Estimates for ideal, clean interfaces

- tetragonal Sn(100)/L-Mg2NF(101): surrogate r²SCAN+rVV10 (remark: this method failed a lab check: work of separation) separation work 0.7 J/m²
- Pnnm FeSe2(101) on I-4 ZnGa2Te4(100): surrogate r²SCAN+rVV10 separation work 0.5 J/m²
- NaCl-type LaBi(100)/cubic Mo3Si(100): surrogate r²SCAN+rVV10 separation work 2.5 J/m²
- P63/mmc Ti2InN(0001) on P-3m1 CaCd2P2(0001): surrogate r²SCAN+rVV10 (remark: this method failed a lab check: work of separation) separation work 2.4 J/m²
- tetragonal Cr5B3(101)/hexagonal Sc5Si3(10-10): surrogate r²SCAN+rVV10 separation work 4.1 J/m²
- cubic RuAl(100)/monoclinic Ba3P14(010): surrogate r²SCAN+rVV10 (remark: this method failed a lab check: work of separation) separation work 4 J/m²
- orthorhombic AgCuS(010)/perovskite PrScO3(100): surrogate r²SCAN+rVV10 separation work 0.8 J/m²
- cubic Ca(110)/cubic CoGa(110): surrogate r²SCAN+rVV10 separation work 2 J/m²
- P6/mmm YSi2(10-10) on Pm-3m CuAu3(100): surrogate r²SCAN+rVV10 separation work 3.3 J/m²
- P-3m1 Sb2Te(0001) on Fm-3m Al(100): surrogate r²SCAN+rVV10 separation work 0.7 J/m²
- I4/m CsAgO(101) on P42/mmc PtS(110): surrogate r²SCAN+rVV10 separation work 1 J/m²
- orthorhombic P(010)/hexagonal BN(0001): surrogate r²SCAN+rVV10 separation work 0.3 J/m²
- hexagonal Ti2GaC(0001)/orthorhombic PdGe(011): surrogate r²SCAN+rVV10 separation work 3.6 J/m²
- Fd-3m C(100) on P4/nmm LiOH(001): surrogate r²SCAN+rVV10 separation work 0.5 J/m²
- hexagonal LaZn5(0001)/bcc Mo(111): surrogate r²SCAN+rVV10 separation work 3.4 J/m²
- Pm-3m YZn(100) on Pm-3m LiTl(100): surrogate r²SCAN+rVV10 separation work 2.5 J/m²
- tetragonal CuAu(001)/defect chalcopyrite ZnIn2Se4(100): surrogate r²SCAN+rVV10 (remark: this method failed a lab check: work of separation) separation work 1.4 J/m²
- cubic TiC(100)/hexagonal NbAu2(10-11): surrogate r²SCAN+rVV10 separation work 2.3 J/m²
- CsCl-type NdHg(111)/orthorhombic ScGe(010): surrogate r²SCAN+rVV10 separation work 1.6 J/m²
- Zr(0001) deposited on Al2O3(11−20) (corundum type): surrogate r²SCAN+rVV10 (remark: this method failed a lab check: a work of adhesion's change between two substrates) ideal work of separation (W_sep) 2.3 J/m²
- bcc Mo(110)/cubic GaSb(110): surrogate r²SCAN+rVV10 (remark: this method failed a lab check: work of separation) separation work 2.6 J/m²
- Fm-3m ScB12(100) on R-3m Ti5Al2C3(0001): surrogate r²SCAN+rVV10 separation work 5 J/m²
- hexagonal TaSi2(0001)/tetragonal Hf2Ge(112): surrogate r²SCAN+rVV10 separation work 3.6 J/m²
- tetragonal Nb3Si2(110)/cubic Si(111): surrogate r²SCAN+rVV10 (remark: this method failed a lab check: work of separation) separation work 3.4 J/m²